Estimates, from a fitted model

For each compound: ML-estimated characteristic Debye temperature [kelvins]; ML-estimated thermal conductivity [W/(m K)]; ML-estimated modulus of compression [GPa]
GeK2In (No. 225), 180 0.94 19
Bi2Se2.8O0.2, 170 0.75 45
LaTa12Fe4, 280 9.3 190
CaPd2Sc2, 250 32.0 77
HoAlGe, 340 21.9 80
Sb2PdPt, 200 26.5 120
LuMgPt4, 250 14.2 180
LuPt2Ge2, 180 15.2 150
SnSbSe, 190 1.19 35
NaSrAlN2, 500 3.40 90
B2FeOs2Sm, 360 9.3 230
TiIn, 340 29.7 100
ScOs0.76Si3.24, 510 7.3 150
CaFe4P3, 460 5.3 120
TaSe1.5Te0.5, 180 5.3 48
TaGeS2, 270 17.4 90
K2SiAs2, 200 1.75 22
V0.96Ta0.04, 360 23.8 170
NbV2, 320 14.2 180
BaIr2As2, 240 12.5 80
Al5Cl, 420 27.8 64
ZrPd2, 240 17.7 150
TiPt2Al3, 340 12.1 170
Nb3Ge7, 470 15.0 150
Zn0.82Pt1.18 (No. 123), 290 76 200
Ti3Ga0.61Al0.39, 460 7.0 110
Al2Ge, 370 41.3 71
AgAsP2O7, 320 1.38 43
Mo3Ru2N, 430 10.4 340
MgGe1.67N0.33, 320 8.7 66
Cd1.2Zn1.8Bi2, 130 6.7 41
Ti2AlC0.1N0.9 (No. 194), 730 29.3 170